Output of a DFT surrogate for materials that may not exist:

Cs2Ni3F9 in C2/m, (010) slab by ML-DFT (r2SCAN) → surface formation energy 0.4 J/m^2
LaAl0.5Lu0.5O3/Sr0.5Pb0.5HfO3 heterostructure on a (001) KTa0.25Nb0.75O3 substrate by an ML model of a dielectric-dependent hybrid + spin-orbit coupling (remark: this method failed a lab check) → E_v(first layer) - E_v(second layer) -0.5 eV
Sc2MnInC in P4/mmm by ML-DFT (r2SCAN) → formation energy from the elements -0.6 eV per atom
amorphous Si23Ge6S71 by ML-hybrid DFT (HSE06) (remark: a learned potential made the glass) → estimated energy gap excluding band tails 3.5 eV
gallium arsenide (001) with a copper disulfide overlayer by ML-r2SCAN with HSE06 band edges (remark: this method failed a lab check) → Schottky barrier Φ_n 0.7 eV
In2AsP (110) with a niobium-germanium overlayer by ML-DFT (r2SCAN) → areal energy density of the interface 0.3 J/m^2
monolayer zirconium trisulfide on a ruthenium (10-10) electrode by ML-r2SCAN+rVV10 with HSE06 band edges (remark: this method failed a lab check) → Schottky barrier Φ_n 0.2 eV
crystalline RuTa on amorphous hafnium silicate by ML-DFT (r2SCAN) (remark: a learned potential made the glass) → work of separation with slabs frozen at the interface geometry 2.4 J/m^2
delafossite CuBO2, copper vacancy migration, ion charge: 1, path: the easiest by ML-r2SCAN on a learned potential's paths → barrier height for migration 0.9 eV
amorphous 67.5SiO2–21.9Al2O3–10.6Y2O3 (mol%) by ML-DFT (r2SCAN) (remark: a learned potential made the glass) → static dielectric constant 7.0
Zr2MoN2 in P4/nmm by ML-DFT (r2SCAN) → estimated E_gap 0.0 eV
Sr2Ga2Se5 in Pbca by ML-hybrid DFT (HSE06) → estimated E_gap 2.8 eV